crystal  method  remark  energy of formation [eV per atom]
a-Mg17.7Ge15.6Zn8.9O57.8  ML-r2SCAN+rVV10  a learned potential made the glass  -2.2
amorphous Hf70Mg24Y6 oxide  ML-r2SCAN+rVV10  a learned potential made the glass  -3.6
amorphous Ge17As13Se41Te29  ML-r2SCAN+rVV10  a learned potential made the glass  -0.1
amorphous strontium-arsenic-antimony-selenium (26 at.% Sr, 3 at.% As, 18 at.% Sb and 53 at.% Se)  ML-r2SCAN+rVV10  a learned potential made the glass  -0.9
a-Te18.7Si12.3Ge2.3O66.7  ML-r2SCAN+rVV10  a learned potential made the glass  -1.8
a-Zn29.5W8.2In3.3O59  ML-r2SCAN+rVV10  a learned potential made the glass  -1.8
amorphous Ta85Ti10Ni5 oxide  ML-r2SCAN+rVV10  a learned potential made the glass  -3.0
amorphous gallium-antimony-tellurium-selenium (12 at.% Ga, 4 at.% Sb, 24 at.% Te and 60 at.% Se)  ML-r2SCAN+rVV10  a learned potential made the glass  -0.1
amorphous As67Hf19Ga9Al5 oxide  ML-r2SCAN+rVV10  a learned potential made the glass  -2.1
amorphous Sb13Si5Ge4Se78  ML-r2SCAN+rVV10  a learned potential made the glass  -0.1
amorphous silver-arsenic-selenium (40 at.% Ag, 4 at.% As and 56 at.% Se)  ML-r2SCAN+rVV10  a learned potential made the glass  0.0
a-Sn27Hf6.3O66.7  ML-r2SCAN+rVV10  a learned potential made the glass  -2.1
a-B20.8Si12.5Al3.4Zn1.1O62.3  ML-r2SCAN+rVV10  a learned potential made the glass  -2.7
amorphous sodium-indium-tellurium (22 at.% Na, 10 at.% In and 68 at.% Te)  ML-r2SCAN+rVV10  a learned potential made the glass  -0.3
amorphous silver-germanium-silicon-tellurium (42 at.% Ag, 3 at.% Ge, 34 at.% Si and 21 at.% Te)  ML-r2SCAN+rVV10  a learned potential made the glass  0.2
amorphous Zn75Cr18Ge7 oxide  ML-r2SCAN+rVV10  a learned potential made the glass  -1.8
amorphous germanium-tellurium-selenium (19 at.% Ge, 47 at.% Te and 34 at.% Se)  ML-r2SCAN+rVV10  a learned potential made the glass  0.0
amorphous germanium-antimony-tellurium-selenium (27 at.% Ge, 42 at.% Sb, 26 at.% Te and 5 at.% Se)  ML-r2SCAN+rVV10  a learned potential made the glass  0.1
amorphous Si18Se71Te11  ML-r2SCAN+rVV10  a learned potential made the glass  -0.2
nickel-titanium-boron metallic glass (47 at.% Ni, 28 at.% Ti and 25 at.% B)  ML-r²SCAN  a learned potential made the glass  -0.4
iron-zirconium-cobalt metallic glass (58 at.% Fe, 24 at.% Zr and 18 at.% Co)  ML-r²SCAN  a learned potential made the glass  0.0
amorphous germanium-tellurium-selenium (69 at.% Ge, 16 at.% Te and 15 at.% Se)  ML-r2SCAN+rVV10  a learned potential made the glass  0.1
a-Ba19Al16.7Sn9.5O38.4N16.4  ML-r2SCAN+rVV10  a learned potential made the glass  -2.3
amorphous Ta83Cu17 oxide  ML-r2SCAN+rVV10  a learned potential made the glass  -2.9
amorphous aluminum-selenium (55 at.% Al and 45 at.% Se)  ML-r2SCAN+rVV10  a learned potential made the glass  -0.7
amorphous Mg12Te83Ag5  ML-r2SCAN+rVV10  a learned potential made the glass  -0.1
amorphous Ga49Si47In4 oxide  ML-r2SCAN+rVV10  a learned potential made the glass  -2.4
amorphous Si62C12N26 at 3.050 g/cm³  ML-r2SCAN+rVV10  a learned potential made the glass  -0.3
a-Ca32.5Ga6.8W3.2Mg2.7O54.9  ML-r2SCAN+rVV10  a learned potential made the glass  -2.9
amorphous germanium-tellurium-selenium (9 at.% Ge, 77 at.% Te and 14 at.% Se)  ML-r2SCAN+rVV10  a learned potential made the glass  0.1
amorphous Si61Pb33Ge6 oxide  ML-r2SCAN+rVV10  a learned potential made the glass  -2.5
a-HZO (Zr:Hf = 97:3)  ML-r2SCAN+rVV10  a learned potential made the glass  -3.7